ML estimates for possibly hypothetical materials.

## monoclinic NaH₂PO₃Po (space group Cm)
ML-r2SCAN results
valence-band density-of-states effective mass: 2.31 m0

## RbAg2IrCl6 (space group R-3)
ML-r2SCAN+rVV10 results
valence-band density-of-states effective mass: 10.0 m0

## triclinic C₁₉H₂₄Br₂N₂O₉ (space group P1)
ML-r2SCAN+rVV10 results
valence-band density-of-states effective mass: 10.6 m0

## rhombohedral Sr₈Sm₇DyIn₈Se₈S₂₄ (space group R3)
ML-r2SCAN+rVV10 results
valence-band density-of-states effective mass: 4.3 m0

## K3RbAg4F8 (space group C2/m)
ML-r2SCAN results
valence-band density-of-states effective mass: 11.0 m0

## orthorhombic RbSrInS₃ (space group Cmcm)
ML-r2SCAN results
valence-band density-of-states effective mass: 3.58 m0

## tetragonal ordered Rb₀.₅K₀.₅LiSe (space group P4mm)
ML-r2SCAN+rVV10 results
valence-band density-of-states effective mass: 3.06 m0

## Li3Ag3SbSe2 (space group P-1)
ML-r2SCAN results
valence-band density-of-states effective mass: 1.32 m0

## orthorhombic CaVO₃F (space group Pcca)
ML-r2SCAN results
valence-band density-of-states effective mass: 7.2 m0

## triclinic KAgIrF₆ (space group P1̄)
ML-r2SCAN results
valence-band density-of-states effective mass: 9.0 m0

## Ac3LaTh4Be4N12 (space group P21/m)
ML-r2SCAN results
valence-band density-of-states effective mass: 2.28 m0

## monoclinic C₂H₆CeI₂ (space group C2/c)
ML-r2SCAN+rVV10 results
valence-band density-of-states effective mass: 8.8 m0

## Rb3Mg2CdCl9 (space group P-3m1)
ML-r2SCAN+rVV10 results
valence-band density-of-states effective mass: 7.1 m0

## Nb3SeITe3Cl3 (space group P3m1)
ML-r2SCAN+rVV10 results
valence-band density-of-states effective mass: 7.1 m0

## triclinic C₁₈H₁₅IAs₄O₂ (space group P1̄)
ML-r2SCAN+rVV10 results
valence-band density-of-states effective mass: 7.6 m0

## cubic FrCaH₃ (space group Pm3̄m)
ML-r2SCAN results
valence-band density-of-states effective mass: 3.70 m0

## trigonal Rb₂Li₄UO₆ (space group P3̄m1)
ML-r2SCAN results
valence-band density-of-states effective mass: 6.2 m0

## triclinic RbAgRu₂O₄ (space group P1̄)
ML-r2SCAN+U results
valence-band density-of-states effective mass: 4.7 m0

## tetragonal Li₂MgSnSe₄ (space group I4̄)
ML-r2SCAN+rVV10 results
valence-band density-of-states effective mass: 1.97 m0

## triclinic AuAsF₆ (space group P1̄)
ML-r2SCAN results
valence-band density-of-states effective mass: 12.7 m0

## tetragonal barium aluminosilicate (BaAl₂Si₂O₈) (space group P4₂22)
ML-r2SCAN results
valence-band density-of-states effective mass: 12.7 m0

## C18H18N2 (space group P-1)
ML-r2SCAN+rVV10 results
valence-band density-of-states effective mass: 7.5 m0

## FePdRhF9 (space group P-1)
ML-r2SCAN+U results
valence-band density-of-states effective mass: 7.1 m0

## monoclinic Rb₃AmAc₂O₆ (space group C2/m)
ML-r2SCAN results
valence-band density-of-states effective mass: 7.3 m0